Rough figures, taken from calculations and perturbed at random

monoclinic HfO2, F occupying one O site directly beside one La atom in place of a host Hf atom / approximate HSE06 / transition level above valence band (+1/0) 0.48 eV